Rough figures, taken from calculations and perturbed at random

formula & space group & system & theory & remark & result \\
\hline
HfZrO4 & Pc & -1 state of interstitial As, ordered ferroelectric & approximate r2SCAN & - & diffusion barrier (along [0 0 1]) 0.54 eV \\
monoclinic ZrO2 & - & Mg on the Zr site beside C on the O site & approximate HSE06 & - & energy released by the reaction C_O(-2) + Mg_Zr(-2) → C_O–Mg_Zr(-4) -1.02 eV \\
4H-SiC & P63mc & interstitial O atom as a nearest neighbour of one F atom in an interstitial position & approximate HSE06 & - & energy lowering upon pairing, F_i(+1) + O_i(0) → F_i–O_i(+1) 1.2 eV \\
o-HfO2 & Pca21 & substitutional Al on the Hf sublattice next to a N_O substitution & approximate HSE06 & - & binding energy (positive if they attract) (between neutral defects) 1.4 eV \\
wurtzite AlN & - & vacancy left by a missing Al atom and a single Y atom replacing Al on neighbouring sites & approximate HSE06 & Y_Al–v_Al can rearrange into a lower defect; v_Al can rearrange into a lower defect & binding energy (positive if they attract) (Y_Al(0) + v_Al(-2) → Y_Al–v_Al(-2)) 0.56 eV \\
α-quartz SiO2 & - & one Mg atom in place of a host Si atom with the C_O substitutional defect as its nearest neighbour & approximate HSE06 & - & -1/-2 thermodynamic level (from VBM) 5.09 eV \\
cubic BN & - & In substituting B and migrating via a B vacancy in the -3 charge state & approximate HSE06 & - & migration enthalpy (in all three dimensions) 3.83 eV \\
α-Al2O3 & - & Al vacancy adjacent to a single Si atom replacing Al & approximate HSE06 & Si_Al–v_Al(-4) may not be converged; Si_Al–v_Al can rearrange into a lower defect; v_Al can rearrange into a lower defect & binding energy (positive if they attract) (Si_Al(-1) + v_Al(-3) → Si_Al–v_Al(-4)) -1.03 eV \\